Machine-learning estimates, not calculations

3C-SiC [#216], Feᵢ–Cr_{Si} complex; ML-HSE06; association energy (EF = Ev + Eg/2, isolated defects minus complex): 0.63 eV
theta-Al₂O₃, Nᵢ–Hf_{Al} complex; ML-estimated HSE06; association energy (Hf_{Al}• + Nᵢ•• → (Hf_{Al}–Nᵢ)•••, isolated defects minus complex): -1.24 eV